Estimates, from a fitted model

Columns: ML-estimated E_g [eV]; ML-estimated thermal conductivity [W m⁻¹ K⁻¹]; ML-estimated formation enthalpy [eV/atom]; ML-estimated fusion temperature [kelvins]
CsGdCdS3 | 3.51 0.99 -1.7 1486
Li2MgGe2O6 | 5.76 4.50 -2.3 1465
Na2Al2GeSe6 | 2.75 0.98 -1.0 929
EuSnS₃ | 1.35 1.17 -1.3 1282
NbZn2CoO6 | 2.27 2.16 -2.1 1689
Fe₄Bi₂P₃H₅O₁₉ | 2.34 3.05 -1.8 1036
K₂SiN₂ | 3.40 3.12 -0.8 1182
NaCeSe₁.₉₉S₀.₀₁ | 2.18 1.62 -2.0 1647
CsSn₀.₄₇Hg₀.₅₃Br₃ | 1.76 0.343 -1.3 743
LiTa₀.₂₉Nb₀.₇₁O₃ | 3.90 3.18 -2.8 1546
SrTi₀.₄Zr₀.₆O₃ | 3.56 4.45 -3.6 2584
K₀.₈Na₀.₂Ag₂PS₄ | 2.91 0.456 -0.59 970
KHoGeSe4 | 2.19 1.01 -1.3 1175
Sr₂Pr₂Se₃O₂ | 2.66 1.47 -2.8 1722
Y2Cl5 | 1.89 1.90 -2.4 907
Mn₀.₃Cu₀.₇BiF₂Se₆ | 1.02 0.77 -0.65 733
LiSb0.2Bi0.8Te2 | 0.06 0.61 -0.52 966
CuIn₂Te₄ | 0.88 1.97 -0.35 989
CsLiSe | 3.23 1.00 -1.4 1061
Nd2Nb2I2O7 | 2.69 1.79 -2.9 1730
SmBaPO | 1.58 1.75 -2.4 2051
In0.97Tb0.03O0.99 | 1.83 7.0 -1.7 1478
CdSn₀.₅Si₀.₅AsSb | 0.54 1.96 -0.10 877
TlBiTe0.15Se1.85 | 0.16 0.60 -0.35 1004